* La2Ir5P2 (P4/mmm): ML-DFT-r2SCAN Im ε_inter at ħω = 0.75 eV 34.2